ML estimates (not calculations).

With ML-r2SCAN on a learned potential's paths, we obtain for Ga migration by the interstitial mechanism in Ga8SbP7 [F-43m] (charge: 3, path: the easiest) a diffusion energy barrier of 0.75 eV.
Calculations on the palladium zinc antimonide Pd2ZnSb [P4/mmm] with ML-DFT-r2SCAN yield an enthalpy of formation of -0.35 eV per atom.
Calculations on Ni3Se2(10-11) [R32] on a LaAlO3(110) [Pm-3m] substrate, fit 2 with ML-r2SCAN+rVV10 (remark: this method failed a lab check) yield a work of separation W_sep of 0.74 J/m2.
With ML-r2SCAN+rVV10 with HSE06 band edges, we obtain for R-3m YOF(0001) on I41/a CaMoO4(001) a valence band offset (YOF relative to CaMoO4) of 0.76 eV.
Calculations on Sc(OH)2Cl(10-1) surface [P21/m] (from the bulk band edges) with ML-DFT-HSE06 yield an IP of 8.06 eV.
Calculations on a (10-12) slab of lithium titanium tantalum nitride LiTiTa2N4 [P-3m1] with ML-DFT-r2SCAN yield a meta-GGA (r2SCAN) adsorption energy for *H of -0.92 eV.
With ML-DFT-r2SCAN, we obtain for In2AsP(001) contacted by TiN a specific interfacial energy of 1.58 J/m2.
Calculations on a (110) slab of calcium fluoride CaF2 [Fm-3m] (from the bulk band edges) with ML-DFT-r2SCAN yield an IP of 7.81 eV.
With an ML model of the study of adsorption in HSE06+D4 (starting from r2SCAN's structures), we obtain for a (112) slab of titanium chromium carbide Ti3CrC [P-4m2] a ΔE_ads(OH) at the HSE06-D4 level of -2.79 eV.
With ML-DFT-r2SCAN, we obtain for amorphous Si0.96La0.04O1.57N0.28 (remark: a learned potential made the glass) a formation energy of -2.60 eV per atom.
With ML-r2SCAN+rVV10 with HSE06 band edges, we obtain for TaSi2(10-10) [P6422] deposited on RbLuSe2(11-20) [R-3m], fit 2 (remark: this method failed a lab check) a φ_Bn of 0.83 eV.
Calculations on Nb3Mg on amorphous HfO2 with ML-DFT-r2SCAN (remark: a learned potential made the glass) yield a work per unit area to separate the interface without relaxation of 2.27 J/m2.